Estimates for ideal, clean interfaces

[ML-predicted r2SCAN+rVV10] ZrMo2(111)/SrCaSn(100) interface (remark: this method failed a lab check: work of separation): W_sep = 1.92 J m⁻²
[ML-predicted r2SCAN+rVV10] Pnma CsPbBr3(010) on Fm-3m NaCl(110): W_sep = 0.43 J m⁻²
[ML-predicted r2SCAN+rVV10] AlInAs2(100) [zincblende (110)]/GaSb(100) interface: W_sep = 1.06 J m⁻²
[ML-predicted r2SCAN+rVV10] AuSn(10-10)/Sb2Te3(0001) interface (remark: this method failed a lab check: work of separation): W_sep = 0.45 J m⁻²
[ML-predicted r2SCAN+rVV10] InGaP2(100) [zincblende (110)]/SrHfO3(001) interface: W_sep = 1.36 J m⁻²
[ML-predicted r2SCAN+rVV10] CoGa3(111)/AcCl3(10-10) interface (remark: this method failed a lab check: work of separation): W_sep = 0.4 J m⁻²
[ML-predicted r2SCAN+rVV10] Cmcm SrSn(111) on P-3m1 SnS2(0001) (remark: this method failed a lab check: work of separation): W_sep = 1.03 J m⁻²
[ML-predicted r2SCAN+rVV10] Al(100)/Sr3BiN(100) interface (remark: this method failed a lab check: work of separation): W_sep = 1.34 J m⁻²
[ML-predicted r2SCAN+rVV10] ScPd3(110)/ThRh3(100) interface: W_sep = 4.18 J m⁻²
[ML-predicted r2SCAN+rVV10] BaNb4O6(100)/Cu3Au(100) interface: W_sep = 2.45 J m⁻²
[ML-predicted r2SCAN+rVV10] monoclinic HfO2(10-1)/AgLaOS(001) interface: W_sep = 0.89 J m⁻²
[ML-predicted r2SCAN+rVV10] Ti(0001)/GaGeTe(0001) interface (remark: this method failed a lab check: work of separation): W_sep = 1.71 J m⁻²
[ML-predicted r2SCAN+rVV10] CaMg2Sb2(0001)/BaMg2As2(0001) interface: W_sep = 1.56 J m⁻²
[ML-predicted r2SCAN+rVV10] Pt(111)/YPd3(110) interface: W_sep = 3.45 J m⁻²
[ML-predicted r2SCAN+rVV10] ErAs(100)/SrTiO3(100) interface (remark: this method failed a lab check: work of separation): W_sep = 2.05 J m⁻²
[ML-predicted r2SCAN+rVV10] Cmce Ga(100) on P63/m Sr3GaN3(0001) (remark: this method failed a lab check: work of separation): W_sep = 1.58 J m⁻²
[ML-predicted r2SCAN+rVV10] Pd5B2(100)/SrTl(110) interface: W_sep = 2.35 J m⁻²
[ML-predicted r2SCAN+rVV10] TiH2(101)/LaCuO3(11-20) interface: W_sep = 3.51 J m⁻²
[ML-predicted r2SCAN+rVV10] TiSe(10-10)/TiSb2(101) interface: W_sep = 1.1 J m⁻²
[ML-predicted r2SCAN+rVV10] InTe(100)/V2GaC(0001) interface: W_sep = 2.45 J m⁻²
[ML-predicted r2SCAN+rVV10] SrTl(100)/Lu(0001) interface: W_sep = 2.18 J m⁻²
[ML-predicted r2SCAN+rVV10] ThCl4(101)/BaPdS2(110) interface: W_sep = 0.3 J m⁻²
[ML-predicted r2SCAN+rVV10] TiRu(110)/CsAgO(110) interface (remark: this method failed a lab check: work of separation): W_sep = 1.36 J m⁻²
[ML-predicted r2SCAN+rVV10] Bi3Se4(0001)/Cu(100) interface: W_sep = 1.67 J m⁻²
[ML-predicted r2SCAN+rVV10] Pt2Ge3(201)/Cu(111) interface: W_sep = 2.63 J m⁻²
[ML-predicted r2SCAN+rVV10] YPd3(100)/Cu2MgSiSe4(010) interface (remark: this method failed a lab check: work of separation): W_sep = 1.5 J m⁻²
[ML-predicted r2SCAN+rVV10] Ti2N(210)/TiRu(100) interface: W_sep = 4.79 J m⁻²
[ML-predicted r2SCAN+rVV10] film of Co(0001) on rutile-type IrO2(110) (remark: this method has passed no lab check, and failed one on pairs that react): W_sep = 2.96 J m⁻²
[ML-predicted r2SCAN+rVV10] film of Ir(111) on rutile-type SnO2(101) (remark: this method failed a lab check: a work of adhesion's change between two substrates): W_sep = 2.04 J m⁻²
[ML-predicted r2SCAN+rVV10] TiRu(100)/CoSi(100) interface: W_sep = 4.57 J m⁻²
[ML-predicted r2SCAN+rVV10] ZrTe(10-10)/ZnGa2Se4(100) interface (remark: this method failed a lab check: work of separation): W_sep = 0.25 J m⁻²
[ML-predicted r2SCAN+rVV10] LaMg(110)/MgO2H2(0001) interface (remark: this method failed a lab check: work of separation): W_sep = 0.69 J m⁻²